Q: What does ML-r²SCAN+rVV10 give for C8H6Cl3NO (space group Pc, no. 7)?
A: The conduction-band effective mass is 5.3 m₀.

Q: What does ML-r²SCAN with HSE06's shift give for a-Nb2O5-TiO2-Ta2O5-ZrO2 (molar ratio 31.2:49.6:10.6:8.5) (remark: a learned potential made the glass; this method failed a lab check)?
A: The predicted band gap energy by the Tauc method is 4.14 eV.

Q: What does ML-r2SCAN give for amorphous La54Si40Y6 oxide (remark: a learned potential made the glass)?
A: The energy of formation (E_form) is -3.45 eV per atom.

Task: estimate the ML-r2SCAN result for Mn in the Co matrix (T = 450 K).
Answer: Gibbs energy of GB segregation -0.26 eV

Task: estimate the ML-r2SCAN result for a neutral strontium-site vacancy (V_Sr) in Sr2NbN3 (space group C2/c, no. 15) (Sr-rich limit).
Answer: ΔEf 5.78 eV

Q: What does ML-HSE06 give for Sr4YMnZn12 (space group Cmcm, no. 63)?
A: The predicted band-gap energy is 0.00 eV.

Task: estimate the ML-HSE06 result for Ni2NbO3(PO4) (space group Cm, no. 8).
Answer: ε∞ 3.80

Task: estimate the ML-r²SCAN with HSE06 band edges result for the GaN(000-1)–NiSb interface (remark: this method failed a lab check).
Answer: n-type barrier height 1.17 eV

Task: estimate the ML-r²SCAN+rVV10 result for a-Se53Te31Ge16 (remark: a learned potential made the glass).
Answer: Young modulus 15.6 GPa

Q: What does ML-r2SCAN give for the (112) surface of Mn3TiN3 (space group P4/mmm)?
A: The workfunction is 3.57 eV.

Task: estimate the ML-r²SCAN+rVV10 with HSE06 band edges result for a 1T-TaSe2 contact to SnSe monolayer (remark: this method failed a lab check).
Answer: n-type barrier height 1.45 eV

Task: estimate the ML-r²SCAN+rVV10 result for a (010)-oriented Y6C2O2N surface (space group C2/m, no. 12).
Answer: surface energy 1.43 J/m^2

Task: estimate the ML-r²SCAN+U, with HSE06's ε∞ result for CaLaFeNbO6 (space group P21).
Answer: ε(0) 26.4

Task: estimate the ML-r2SCAN result for Hf3Sn deposited on HfO2 (remark: a learned potential made the glass).
Answer: work per unit area to separate the interface without relaxation 2.83 J/m^2

Task: estimate the ML-r²SCAN+rVV10 with HSE06 band edges result for Pt(111) (Fm-3m)/BaAu2O4(110) (I4_1/a) (remark: this method failed a lab check).
Answer: n-type barrier height 1.40 eV

Task: estimate the ML-r2SCAN result for a dilute Rh solute in Ca (space group I4/mmm).
Answer: enthalpy of dissolution of the solute from its elemental form -0.39 eV

Q: What does ML-HSE06 give for a chlorine dopant on an oxygen site (Cl_O) in LaInO3 (lanthanum indate) (space group Pnma, no. 62) (remark: further charges may be stable)?
A: The (+1/0) thermodynamic transition level above the valence band edge is 4.36 eV.

Task: estimate the ML-r2SCAN result for a (01-15)-oriented Cs2Pd3 surface (space group R-3m, no. 166).
Answer: surface energy 0.31 J/m^2

Q: What does ML-HSE06 give for a niobium dopant on a hafnium site (Nb_Hf) in HfZr3O8 (space group P1, no. 1) (remark: further charges may be stable)?
A: The (+1/0) thermodynamic transition level above the valence band edge is 3.68 eV.

Task: estimate the ML-r²SCAN+rVV10 result for KBa6SrBi5Au2S7 (space group P-1).
Answer: bulk modulus 39.0 GPa

Q: What does ML-r²SCAN+U give for Mg2TaZrO6 (space group P2_1/m, no. 11)?
A: The predicted band-gap energy is 0.82 eV.

Task: estimate the ML-r²SCAN with HSE06 band edges result for the 3C-SiC(110)–Tl interface (remark: this method failed a lab check).
Answer: n-type barrier height 0.64 eV

Task: estimate the ML-HSE06+SOC result for the junction between InAs and AlGaN (Al content 43.75%), coherently strained to (0001)-oriented GaN (remark: this method failed a lab check).
Answer: valence-band edge of InAs above that of Al0.4375Ga0.5625N 1.56 eV

Q: What does ML-HSE06 give for a (100)-oriented Li3HfF7 surface (space group Cm, no. 8) (from the bulk band edges)?
A: The ionization potential (IP) is 10.24 eV.